Estimates for ideal, clean interfaces

## cubic Si(111)/orthorhombic Ca3SiO(110)
ML-estimated r2SCAN+rVV10 results
work of interfacial separation: 2.06 J/m^2

## hexagonal NdGa2(0001)/TaN(10-11) (P-6m2)
ML-estimated r2SCAN+rVV10 results
work of interfacial separation: 3.22 J/m^2

## fcc Rh(110)/tetragonal BaSrTi2O6(100) [perovskite (110)]
ML-estimated r2SCAN+rVV10 results
remark: this method failed a lab check: work of separation
work of interfacial separation: 1.71 J/m^2

## cubic Mo3Ga(110)/tetragonal Nb3Si2(110)
ML-estimated r2SCAN+rVV10 results
work of interfacial separation: 5.28 J/m^2

## P63/mcm Ti5Si3(10-10) on Pnma GdAlO3(001)
ML-estimated r2SCAN+rVV10 results
remark: this method failed a lab check: work of separation
work of interfacial separation: 2.62 J/m^2

## Pnma ZrGe(001) on Pm-3n Nb3Te(110)
ML-estimated r2SCAN+rVV10 results
work of interfacial separation: 3.65 J/m^2

## Cu3Au-type PaIr3(110)/fcc Rh(111)
ML-estimated r2SCAN+rVV10 results
work of interfacial separation: 4.6 J/m^2

## β-Mo2N(101)/rhombohedral NiS(10-11)
ML-estimated r2SCAN+rVV10 results
work of interfacial separation: 3.92 J/m^2

## cubic FeRh(100)/tetragonal Mn2Au(110)
ML-estimated r2SCAN+rVV10 results
work of interfacial separation: 3.16 J/m^2

## tetragonal Mo2B(001)/rhombohedral Ni3S2(10-11)
ML-estimated r2SCAN+rVV10 results
work of interfacial separation: 3.87 J/m^2

## β-W(110)/rhombohedral AlF3(01-12)
ML-estimated r2SCAN+rVV10 results
remark: this method failed a lab check: work of separation
work of interfacial separation: 0.75 J/m^2

## TaN(10-11) (P-62m)/monoclinic Pt3Si(10-1)
ML-estimated r2SCAN+rVV10 results
work of interfacial separation: 3.05 J/m^2